Estimates for ideal, clean interfaces

| Formula | Theory | Remark | Work of separation [J/m²] |
|---|---|---|---|
| HfC (100) covered by TaSb₂ (10-1) | ML-estimated r2SCAN+rVV10 | - | 0.89 |
| BaSiO₃ (001) covered by MnIr (101) | ML-estimated r2SCAN+rVV10 | this method failed a lab check: work of separation | 1.09 |
| P4/mmm TiAl(001) on I-42m Cu2CdGeTe4(103) | ML-estimated r2SCAN+rVV10 | this method failed a lab check: work of separation | 3.29 |
| LaYO₃ (110) covered by ThRh₃ (111) | ML-estimated r2SCAN+rVV10 | this method failed a lab check: work of separation | 2.04 |
| Cs₂PbCl₆ (111) covered by Tb (10-11) | ML-estimated r2SCAN+rVV10 | this method failed a lab check: work of separation | 2.29 |
| interface between Nb (110) and Sr-terminated orthorhombic perovskite-structured SrZrO₃ (010) | ML-estimated r2SCAN+rVV10 | this method failed a lab check: a work of adhesion's change between two substrates | 1.29 |
| IrO₂ (110) covered by ScNi₂ (100) | ML-estimated r2SCAN+rVV10 | - | 4.52 |
| Ti₉Se₂ (010) covered by Mo₃Ge (100) | ML-estimated r2SCAN+rVV10 | - | 3.16 |
| P-3m1 MgBr2(0001) on P63/mmc InGaO3(0001) | ML-estimated r2SCAN+rVV10 | - | 0.22 |
| Y₂S₃ (10-1) covered by CoGa (110) | ML-estimated r2SCAN+rVV10 | this method failed a lab check: work of separation | 0.89 |
| ZrPtGe (001) covered by HfTe₂ (0001) | ML-estimated r2SCAN+rVV10 | - | 1.1 |
| P-3m1 PtS2(0001) on Pna21 ZnGeN2(100) | ML-estimated r2SCAN+rVV10 | - | 0.69 |
| Na (110) covered by NbSi₂ (0001) | ML-estimated r2SCAN+rVV10 | - | 1.14 |
| Ni₃Sn₄ (20-1) covered by Ga (111) | ML-estimated r2SCAN+rVV10 | - | 2.07 |
| MgB₄ (100) covered by Sr (0001) | ML-estimated r2SCAN+rVV10 | this method failed a lab check: work of separation | 1.69 |
| InGaAs₂ (001) [zincblende (100)] covered by RbO (001) | ML-estimated r2SCAN+rVV10 | - | 0.41 |
| Pb₂OClF (010) covered by ScSb (100) | ML-estimated r2SCAN+rVV10 | this method failed a lab check: work of separation | 0.57 |
| Al3Sc(111) on LaInO3(010) (orthorhombic perovskite structure) | ML-estimated r2SCAN+rVV10 | this method failed a lab check: a work of adhesion's change between two substrates | 2.82 |
| Cu₂CdSnS₄ (001) covered by HfTe₃ (001) | ML-estimated r2SCAN+rVV10 | this method failed a lab check: work of separation | 0.39 |
| ZrTe₂ (0001) covered by IrGe (011) | ML-estimated r2SCAN+rVV10 | - | 0.68 |
| Cu₂CdSnS₄ (001) covered by ZrGe (110) | ML-estimated r2SCAN+rVV10 | this method failed a lab check: work of separation | 1.17 |
| FePt (001) covered by Na (100) | ML-estimated r2SCAN+rVV10 | - | 1.82 |
| Ca₂ZnN₂ (001) covered by HfO₂ (001) [Pbca] | ML-estimated r2SCAN+rVV10 | - | 1.59 |
| AgScSe₂ (10-12) covered by NdCd (111) | ML-estimated r2SCAN+rVV10 | this method failed a lab check: work of separation | 1.65 |